Surrogate-model predictions

Q: What does ML-estimated HSE06 hybrid DFT give for In on Zr's site next to P on O's site in monoclinic ZrO2 [P21/c] (remark: shallow levels aren't counted)?
A: The (2+/2-) charge transition level below the CBM is 2.43 eV.

Task: estimate the estimated r2SCAN meta-GGA result for the La–vacancy pair moving on the Ga sublattice in β-Ga2O3 [No. 12] (triply negative).
Answer: migration barrier 2.45 eV

Task: estimate the estimated HSE06 hybrid DFT result for the C–Ge complex (C_O–Ge_Hf) in monoclinic HfZrO4 [No. 7] (ordered alloy structure) (remark: shallow levels aren't counted).
Answer: (2+/2-) charge transition level below the CBM 2.27 eV

Task: estimate the ML-r2SCAN meta-GGA result for interstitial Sb (Sb_i) diffusion in Si (singly negative).
Answer: migration barrier 0.9 eV

Q: What does ML-predicted HSE06 hybrid DFT give for the Be–F complex (Be_Hf–F_O) in monoclinic HfO2 [No. 14]?
A: The complex binding energy (isolated defects minus complex) for (Be_Hf–F_O)^{2+} formed from Be_Hf^{+} + F_O^{+} is 0.37 eV.

Task: estimate the ML-estimated HSE06 hybrid DFT result for the I–vacancy pair moving on the C sublattice in 4H-SiC [No. 186] (singly negative).
Answer: migration barrier 4.89 eV

Task: estimate the ML-estimated HSE06 hybrid DFT result for the P–vacancy complex (P_Ga–V_N) in GaN (remark: shallow levels aren't counted).
Answer: (2+/+) charge transition level below the CBM 1.53 eV

Q: What does ML-estimated HSE06 hybrid DFT give for the C–Sn complex (C_Al–Sn_Al) in corundum (Al2O3) (remark: shallow levels aren't counted)?
A: The (+/0) charge transition level above the VBM is 4.43 eV.

Q: What does ML-HSE06 hybrid DFT give for B on Zn's site next to La on Zn's site in InGaZnO4 [P2/m] (an ordered alloy)?
A: The complex binding energy (isolated defects minus complex) for (B_Zn–La_Zn)^{2+} formed from B_Zn^{+} + La_Zn^{+} is 0.06 eV.

Task: estimate the ML-estimated HSE06 hybrid DFT result for the Sr–Na complex (Sr_Al–Na_i) in AlN.
Answer: complex binding energy (isolated defects minus complex) for (Sr_Al–Na_i)^{0} formed from Sr_Al^{-} + Na_i^{+} 0.84 eV

Q: What does ML-estimated HSE06 hybrid DFT give for the Hf–Fe complex (Hf_Ge–Fe_i) in alpha-quartz GeO2 [No. 152] (remark: shallow levels aren't counted)?
A: The (2+/+) charge transition level above the VBM is 2.11 eV.

Task: estimate the ML-estimated HSE06 hybrid DFT result for C on O's site next to In on Ti's site in tetragonal SrTiO3 [I4/mcm].
Answer: complex binding energy (isolated defects minus complex) for (C_O–In_Ti)^{3+} formed from C_O^{4+} + In_Ti^{-} 0.28 eV